Pc Ag2ZnSiO4(010) on Fm-3m SnTe(110) by ML-r2SCAN+rVV10 with HSE06 band edges → valence band lineup (Ag2ZnSiO4 measured from SnTe) -2.26 eV
Cm InGa3N4(010) [wurtzite (11-20)] on I4/mmm Sr2TiO4(001) by ML-r2SCAN+rVV10 with HSE06 band edges → valence band lineup (InGa3N4 measured from Sr2TiO4) 2.10 eV